Machine-learning estimates, not calculations

ML-HSE gives a Si–Te defect pair (SiO–TeO) in polar orthorhombic HfO2 (Pca21, no. 29) a binding energy of the complex for Fermi level at the host's own trapped hole's level (positive = bound) of -3.62 eV.